# Approximate values from a learned model for known or invented materials (not first-principles results)

compound, space group, functional, result
W2MgO7, Pmn21, ML-r2SCAN+rVV10 and r2SCAN, maximum longitudinal piezoelectric strain constant 20.5 pC/N
CsNOF2, Pnma, ML-r²SCAN, Debye temperature from the mean phonon frequency 603 K